Estimated by a model fitted to DFT

## I-42d MgSiAs2(001) on I4/mmm Rb2HgO2(001)
ML-r²SCAN+rVV10 results
ideal work of separation (W_sep): 0.4 J m-2

## I41/amd YSi2(001) on Fddd TiSi2(111)
ML-r²SCAN+rVV10 results
ideal work of separation (W_sep): 2 J m-2

## Cd (0001) in contact with TaC (001) (rock salt type)
ML-r²SCAN+rVV10 results
remark: this method has passed no lab check, and failed one on pairs that react
separation work: 1.1 J m-2

## rhombohedral BaGeF6 (01-12) on a trigonal GeO2 (01-11) substrate
ML-r²SCAN+rVV10 results
ideal work of separation (W_sep): 1.3 J m-2

## cubic Nb3Pt (111) on a trigonal MgCl2 (0001) substrate
ML-r²SCAN+rVV10 results
remark: this method failed a lab check: work of separation
ideal work of separation (W_sep): 0.4 J m-2

## Cr (110) in contact with BaWO4 (001) (scheelite type)
ML-r²SCAN+rVV10 results
remark: this method failed a lab check: a work of adhesion's change between two substrates
separation work: 1.4 J m-2

## trigonal NiTe2 (0001) on a hexagonal WN (0001) substrate
ML-r²SCAN+rVV10 results
ideal work of separation (W_sep): 2.3 J m-2

## P63/mmc Ti2GaC(0001) on P42/mnm TiO2(101)
ML-r²SCAN+rVV10 results
remark: this method failed a lab check: work of separation
ideal work of separation (W_sep): 3.7 J m-2

## cubic HoTl (111) on an orthorhombic TiGe2 (010) substrate
ML-r²SCAN+rVV10 results
ideal work of separation (W_sep): 2.6 J m-2

## B2 HoRh (100) on an orthorhombic HfSi2 (010) substrate
ML-r²SCAN+rVV10 results
ideal work of separation (W_sep): 4.9 J m-2

## hexagonal CrSb (10-10) on a tetragonal Ta3B2 (111) substrate
ML-r²SCAN+rVV10 results
ideal work of separation (W_sep): 3.4 J m-2

## bcc W (110) on a trigonal Ta2C (10-10) substrate
ML-r²SCAN+rVV10 results
ideal work of separation (W_sep): 6.6 J m-2

## In (101) in contact with CaO (110) (rock salt type)
ML-r²SCAN+rVV10 results
remark: this method failed a lab check: a work of adhesion's change between two substrates
separation work: 1.2 J m-2

## Pm-3m YAg(111) on Pm-3m ErMg(111)
ML-r²SCAN+rVV10 results
ideal work of separation (W_sep): 2.6 J m-2

## tetragonal RbN3 (001) on a zinc-blende AlSb (110) substrate
ML-r²SCAN+rVV10 results
ideal work of separation (W_sep): 0.7 J m-2

## orthorhombic Cr3C2 (001) on a hexagonal PbI2 (0001) substrate
ML-r²SCAN+rVV10 results
remark: this method failed a lab check: work of separation
ideal work of separation (W_sep): 0.8 J m-2